Formula, Theory, Remark, Rigid work of separation [J m-2]
film of CuTc on a-Al2O3, ML-r²SCAN, a learned potential made the glass, 1.3
film of La3Sc on a-ZrO2, ML-r²SCAN, a learned potential made the glass, 4.0